Surrogate-model predictions for known or invented materials (not simulated directly):

| Compound | Symmetry | Theory | Result |
|---|---|---|---|
| Cd5Pd3Te | P-4m2 | ML-r²SCAN+rVV10, quasi-harmonic to first order | r²SCAN orientation-averaged coefficient of linear thermal expansion at room temperature 15 ppm/°C |
| BCo4Dy | P6/mmm | ML-r²SCAN, quasi-harmonic to first order | r²SCAN orientation-averaged coefficient of linear thermal expansion at room temperature 10 ppm/°C |
| Si3Ni21B3W2 | P321 | ML-DFT-r2SCAN | mean linear CTE at room temperature 10 ppm/°C |
| YAl15C13 | P21 | ML-DFT-r2SCAN | mean linear CTE at room temperature 5 ppm/°C |
| GeSe8W3 | Immm | ML-DFT-r2SCAN | mean linear CTE at room temperature 9 ppm/°C |
| Cu2Se3 | P2/m | ML-DFT-r2SCAN | mean linear CTE at room temperature 17 ppm/°C |
| NbCoAs2 | P63/mmc | ML-DFT-r2SCAN | mean linear CTE at room temperature 10 ppm/°C |
| CaCu4Fe8 | I4/mmm | ML-r²SCAN, quasi-harmonic to first order | r²SCAN orientation-averaged coefficient of linear thermal expansion at room temperature 14 ppm/°C |
| Tb2FeCu2O6 | P-1 | ML-r²SCAN, quasi-harmonic to first order | r²SCAN orientation-averaged coefficient of linear thermal expansion at room temperature 7 ppm/°C |
| Ca3Cu10Se2 | Pm | ML-DFT-r2SCAN | mean linear CTE at room temperature 18 ppm/°C |
| Zr3Au2C2 | R-3m | ML-DFT-r2SCAN | mean linear CTE at room temperature 9 ppm/°C |
| La6Sc2MoIrO3 | Pm | ML-DFT-r2SCAN | mean linear CTE at room temperature 9 ppm/°C |
| Hf3O32Ti28Zr | Fm-3m | ML-DFT-r2SCAN | mean linear CTE at room temperature 7 ppm/°C |
| ScTe8Zr4 | C2/m | ML-r²SCAN, quasi-harmonic to first order | r²SCAN orientation-averaged coefficient of linear thermal expansion at room temperature 13 ppm/°C |
| ordered Pd4PbSe1.5S1.5 | P4mm | ML-r²SCAN+rVV10, quasi-harmonic to first order | r²SCAN orientation-averaged coefficient of linear thermal expansion at room temperature 11 ppm/°C |
| C9Ga2SbY6 | Ima2 | ML-DFT-r2SCAN | mean linear CTE at room temperature 8 ppm/°C |